Approximate values: calculated results with some random noise added.

Modelling the interface of β-Ga1.75In0.25O3 with β-Ga2O3 (substrate: β-Ga2O3(−201)) (remark: this method failed a lab check: barrier for holes) with approximate dielectric-dependent hybrid + spin-orbit coupling, one finds that the valence band offset (β-In0.25Ga1.75O3 relative to β-Ga2O3) is about 0.0 eV.
The approximate dielectric-dependent hybrid + spin-orbit coupling valence band offset (LaScO3 relative to BaTiO3) for LaScO3/BaTiO3 on LaScO3(001) is about -0.36 eV.
The valence band offset (In0.5625Ga0.4375P relative to AlAs) obtained with approximate HSE06 + spin-orbit coupling for the interface of Ga0.4375In0.5625P with AlAs (substrate: AlAs(001)) is 0.1 eV.
The table lists the approximate HSE06 + spin-orbit coupling valence band offset (GaAs0.4375P0.5625 relative to GaP) for GaAs0.4375P0.5625/GaP on GaP(001) as 0.23 eV.
For In0.375Ga0.625As/AlSb on In0.6875Ga0.3125As(001), the valence band offset (In0.375Ga0.625As relative to AlSb) at the approximate HSE06 + spin-orbit coupling level of theory is about -0.3 eV.
For Al0.6875Ga0.3125Sb/In0.0625Al0.9375As0.375Sb0.625 on InAs(001), the approximate HSE06 + spin-orbit coupling valence band offset (Al0.6875Ga0.3125Sb relative to In0.0625Al0.9375As0.375Sb0.625) is about 0.2 eV.
The table lists the approximate HSE06 + spin-orbit coupling valence band offset (Si0.53125Ge0.46875 relative to Si0.90625Sn0.09375) for the interface of Ge0.46875Si0.53125 with Sn0.09375Si0.90625 (substrate: Si0.5Ge0.5(001)) as 0.24 eV.
At the approximate HSE06 + spin-orbit coupling level, the valence band offset (ZnSe relative to Hg0.125Mg0.875S) for the interface of ZnSe with Mg0.875Hg0.125S (substrate: GaAs(001)) is about 1.3 eV.
If you need the valence band offset (Ge relative to Si0.75Ge0.15625Sn0.09375) for the interface of Ge with Si0.75Ge0.15625Sn0.09375 (substrate: Ge(001)), approximate HSE06 + spin-orbit coupling gives 0.29 eV.
Based on approximate HSE06 + spin-orbit coupling, the valence band offset (Al0.375Ga0.625As0.25Sb0.75 relative to In0.25Al0.75As0.25Sb0.75) for the interface of Al0.375Ga0.625As0.25Sb0.75 with In0.25Al0.75As0.25Sb0.75 (substrate: InAs(001)) is estimated at 0.20 eV.
The approximate HSE06 + spin-orbit coupling functional places the valence band offset (AlAs0.0625P0.9375 relative to GaAs0.3125P0.6875) for the interface of AlP0.9375As0.0625 with GaP0.6875As0.3125 (substrate: GaAs0.3125P0.6875(001)) at about -0.66 eV.
If approximate HSE06 + spin-orbit coupling is used for the interface of Ga0.5In0.5P with AlP0.0625As0.9375 (substrate: GaAs(001)), the resulting valence band offset (In0.5Ga0.5P relative to AlAs0.9375P0.0625) is about 0.08 eV.
In the approximate HSE06 + spin-orbit coupling description of In0.1875Ga0.8125As0.5P0.5/Al0.0625Ga0.9375As on GaAs(001), the valence band offset (In0.1875Ga0.8125As0.5P0.5 relative to Al0.0625Ga0.9375As) is -0.22 eV.
In approximate HSE06 + spin-orbit coupling, the valence band offset (Si0.28125Ge0.71875 relative to Si) associated with Si0.28125Ge0.71875/Si on Si(001) is 0.76 eV.
